Estimates, from a fitted model

# ML-estimated volume per atom [Å^3]; ML-estimated thermal conductivity [W/m·K]; ML-estimated Debye temperature Θ_D [K]; ML-estimated rigidity modulus [GPa]
ordered Ge0.5Sn0.5F3 | 14.0 1.29 248 17.0
Ba0.67Ca0.33TiTe3 | 31 0.377 175 16.9
LiCa4BN4 | 14.6 4.66 455 33.4
Lu3Ge4Ni4 | 16.0 11.8 327 63
KBaNdSe3 | 32 1.63 205 20.2
LiC2N3 | 10.6 8.2 460 20.1
Ca2NCl | 19.1 4.79 437 43.3
Sc2TeS0.5Se1.5O10 [P21/c] | 14.4 1.59 315 23.6
Cs3Cr2P3S12 | 27 0.94 194 10.2
HfAsPRu | 16.2 10.2 355 80
AlBeSi2Ag3O8 | 11.8 1.64 424 44.7
Si0.23Ge0.77 | 22 24.2 401 55
CaLi2CrN3 | 11.7 4.03 558 54
FeAuF6 | 13.7 2.16 228 17.6
NdAsS4 | 24 1.62 255 19.0
Nd3WO7 | 14.1 1.51 388 64